Estimates for ideal, clean interfaces

compound; method; remark; work of separation (WoS) [J m-2]
PbClF(001) (P4/nmm)/BiOF(001) (P4/nmm) junction; surrogate r²SCAN+rVV10; -; 0.3
Pd20Te7(11-20) (R-3)/CdF2(111) (Fm-3m) junction; surrogate r²SCAN+rVV10; this method failed a lab check: work of separation; 0.6
BaSnO3(100) (Pm-3m)/CaCO3(10-14) (R-3c) junction; surrogate r²SCAN+rVV10; -; 0.9
NiAl(110) (Pm-3m)/ThRh3(110) (Pm-3m) junction; surrogate r²SCAN+rVV10; -; 4.3
LaPd3(110) (Pm-3m)/Ga2O3(100) (C2/m) junction; surrogate r²SCAN+rVV10; this method failed a lab check: work of separation; 1.5
PtS(110) (P4_2/mmc)/ScVO4(110) (I4_1/amd) junction; surrogate r²SCAN+rVV10; -; 0.7
LaCuOSe(102) (P4/nmm)/CdS(100) (F-43m) junction; surrogate r²SCAN+rVV10; -; 0.9
Ir3Si(001) (I4/mcm)/CuMnAs(001) (P4/nmm) junction; surrogate r²SCAN+rVV10; -; 4.8